Surrogate-model predictions

We ran ML-r2SCAN+rVV10 on the cubic LaZn(110)/tetragonal TaMoN(001) interface and found that its work of separation is 1.86 J/m². When Ni(111) on a WSi2(101) substrate is calculated with ML-r2SCAN+rVV10 (remark: this method has passed no lab check, and failed one on pairs that react), the work of separation is 4.46 J/m². We ran ML-r2SCAN+rVV10 on the orthorhombic ScGe2(010)/tetragonal CsAgO(110) interface (remark: this method failed a lab check: work of separation) and found that its work of separation is 1.17 J/m². When the tetragonal NbRu(110)/orthorhombic Cu2GeTe3(121) interface is calculated with ML-r2SCAN+rVV10, the work of separation is 2.71 J/m². When Rh(001) on a rutile-structured SiO2(100) substrate is calculated with ML-r2SCAN+rVV10 (remark: this method failed a lab check: a work of adhesion's change between two substrates), the work of separation is 0.51 J/m². We ran ML-r2SCAN+rVV10 on the hexagonal Hf(0001)/hexagonal Sr(0001) interface and found that its work of separation is 1.8 J/m². We ran ML-r2SCAN+rVV10 on the hexagonal MoP(0001)/trigonal CaMg2Bi2(0001) interface (remark: this method failed a lab check: work of separation) and found that its work of separation is 2.16 J/m². We ran ML-r2SCAN+rVV10 on the orthorhombic LaRh(010)/tetragonal Ba2OTe(001) interface (remark: this method failed a lab check: work of separation) and found that its work of separation is 0.45 J/m². We ran ML-r2SCAN+rVV10 on the cubic ScB12(111)/rhombohedral PtTe(0001) interface and found that its work of separation is 1.15 J/m². We ran ML-r2SCAN+rVV10 on the hexagonal Mg(0001)/tetragonal MoSi2(001) interface and found that its work of separation is 2.03 J/m². When P4/nmm HfSiS(001) on Cmc21 Ge2ON2(010) is calculated with ML-r2SCAN+rVV10 (remark: this method failed a lab check: work of separation), the work of separation is 0.47 J/m². When Ce(111) on a Sr-ended SrZrO3(101) substrate is calculated with ML-r2SCAN+rVV10 (remark: this method failed a lab check: a work of adhesion's change between two substrates), the work of separation is 1.27 J/m². We ran ML-r2SCAN+rVV10 on the cubic LaPd3(111)/hexagonal MoTe2(0001) interface (remark: this method failed a lab check: work of separation) and found that its work of separation is 1.28 J/m². When the hexagonal Pt2Si3(10-10)/cubic ZrW2(100) interface is calculated with ML-r2SCAN+rVV10, the work of separation is 4.79 J/m². When the hexagonal Cr2AlC(0001)/orthorhombic PdSi(101) interface is calculated with ML-r2SCAN+rVV10, the work of separation is 3.95 J/m². We ran ML-r2SCAN+rVV10 on the monoclinic NbSe3(10-1)/cubic C(110) interface (remark: this method failed a lab check: work of separation) and found that its work of separation is 0.45 J/m². When P4/nmm LaCuOSe(100) on R-3m Sr2NI(10-14) is calculated with ML-r2SCAN+rVV10, the work of separation is 1.02 J/m². When I4/mmm Y2BiO2(103) on Pnma BiCuS2(001) is calculated with ML-r2SCAN+rVV10 (remark: this method failed a lab check: work of separation), the work of separation is 0.89 J/m². We ran ML-r2SCAN+rVV10 on the orthorhombic TaB(111)/hexagonal Ti5Si3(10-11) interface and found that its work of separation is 4.69 J/m². When P42/nmc HgI2(001) on P42/mnm SnO2(100) is calculated with ML-r2SCAN+rVV10, the work of separation is 0.24 J/m². We ran ML-r2SCAN+rVV10 on the monoclinic NdPO4(001)/monoclinic HfO2(11-1) interface and found that its work of separation is 1.55 J/m². When the hexagonal Tc(0001)/cubic CdTe(111)B interface is calculated with ML-r2SCAN+rVV10 (remark: this method failed a lab check: work of separation), the work of separation is 1.93 J/m². We ran ML-r2SCAN+rVV10 on I4/mmm Ba2ZnN2(001) on P63mc AlN(10-10) and found that its work of separation is 1.66 J/m². We ran ML-r2SCAN+rVV10 on the rhombohedral BaSnF6(11-20)/rhombohedral Cr2O3(0001) interface and found that its work of separation is 0.49 J/m².